Machine-learning estimates, not calculations

Crystal & Space group & System & Theory & Remark & Result \\
\hline
4H-silicon carbide & P6_3mc & K dopant on a Si site adjacent to a Mn dopant on a C site & ML-predicted HSE06 & shallow levels aren't counted & acceptor ionization energy (0/1-) 1.67 eV \\
sinoite (disilicon dinitride oxide) & - & O-on-N antisite adjacent to a Re dopant on a Si site & ML-estimated HSE06 & shallow levels aren't counted & acceptor ionization energy (0/1-) 4.61 eV \\
wurtzite zinc oxide & - & Lu dopant on a Zn site adjacent to an O monovacancy & ML-HSE06 & shallow levels aren't counted & E(3+/1+) - E_VBM 1.14 eV \\
ceria (cerium dioxide) & - & Be dopant on a Ce site adjacent to an O monovacancy & ML-predicted HSE06 & shallow levels aren't counted & E(2+/0) - E_VBM 1.13 eV \\